ClIInLi (space group #99); ML-r²SCAN; Eg (r2SCAN, no SOC) 1.90 eV
BaBr6Cd2 (space group #14); ML-r²SCAN; Eg (r2SCAN, no SOC) 3.58 eV